compound  symmetry  functional  effective mass (holes) [m_0]
ZnFe7Si5Ni4O22  P21212  ML-r2SCAN+U  26.2
orthorhombic NiMnO2  Pna2_1, orthorhombic  ML-r2SCAN  3.9
triclinic C17H13NO5  P-1, triclinic  ML-r2SCAN+rVV10  9.2
orthorhombic Sr2V2O7  Amm2, orthorhombic  ML-r2SCAN  3.7